ML-r²SCAN+rVV10 predicts that Sr₂Ca₂Ga₂PdRu (space group #63) has an unscreened plasma frequency of 2.54 eV.
ML-DFT-HSE06 predicts that Mg2La3NpN6 (space group P-1) has a predicted energy gap of 1.66 eV.
ML-r²SCAN+rVV10 predicts that Zr2Se2SO (space group P1) has a B_0 of 74 GPa.
an ML model of the study of a defect (r²SCAN, against HSE06's band edges) predicts that substitutional arsenic on the silicon site in Cu₂MgSiSe₃S (space group #8) (remark: further charges may be stable) has a defect formation energy E_f (E_F at midgap, most favorable chemical potentials) of 1.72 eV.